ML estimates for real and hypothetical materials.

Calculations on the neutral Va_{As} defect in CrAs4 (C2/c) (As-rich) with ML-DFT-r2SCAN yield a ΔM_net of 0.89 μ_B.

Calculations on the neutral Va_{O} defect in IrNiSr3O6 (R-3c) (O-rich) with ML-r2SCAN+U yield a ΔM_net of 0.02 μ_B.

With ML-DFT-r2SCAN, we obtain for the neutral Va_{O} defect in CaBAsO5 (P3121) (O-rich) a ΔM_net of 0.00 μ_B.

Calculations on the neutral Va_{O} defect in Na2Cr2O7 (sodium dichromate) (P-1) (O-rich) with ML-DFT-r2SCAN yield a ΔM_net of 1.78 μ_B.

With ML-r2SCAN+rVV10, we obtain for a neutral Cu vacancy in CuSiO3 (Pmma) (Cu-rich) a ΔM_net of 1.02 μ_B.

With ML-DFT-r2SCAN, we obtain for a neutral Cr vacancy in CrRhP (P4/nmm) (Cr-rich) a ΔM_net of 3.13 μ_B.

With ML-r2SCAN+rVV10, we obtain for a neutral P vacancy in Ba5P3 (P63/mcm) (P-rich) a ΔM_net of 0.20 μ_B.

With ML-DFT-r2SCAN, we obtain for the neutral Va_{Si} defect in Fe2DySi2 (I4/mmm) (Si-rich) (remark: 4f moments left out) a ΔM_net of 1.39 μ_B.

With ML-DFT-r2SCAN, we obtain for a neutral S vacancy in Ni3S4 (Fd-3m) (S-rich) a ΔM_net of 0.00 μ_B.

Calculations on the neutral Va_{Zr} defect in Zr2TeO3 (Pm) (Zr-rich) with ML-r2SCAN+rVV10 yield a ΔM_net of 0.05 μ_B.

Calculations on the neutral Va_{La} defect in La5Te3O12 (P-62m) (La-rich) with ML-DFT-r2SCAN yield a ΔM_net of 0.10 μ_B.

Calculations on a neutral As vacancy in Ir2As (P63/mcm) (As-rich) with ML-DFT-r2SCAN yield a ΔM_net of 0.00 μ_B.

With ML-DFT-r2SCAN, we obtain for a neutral Au vacancy in NbAu2 (Fd-3m) (Au-rich) a ΔM_net of 0.00 μ_B.

Calculations on the neutral Va_{Ga} defect in Ga16Nb (Cmcm) (Ga-rich) with ML-DFT-r2SCAN yield a ΔM_net of 0.01 μ_B.

With ML-DFT-r2SCAN, we obtain for a neutral Te vacancy in Y6C3Te2 (C2/m) (Te-rich) a ΔM_net of 0.00 μ_B.

With ML-DFT-r2SCAN, we obtain for a neutral Mg vacancy in Mg2ZrO4 (Imma) (Mg-rich) a ΔM_net of 1.58 μ_B.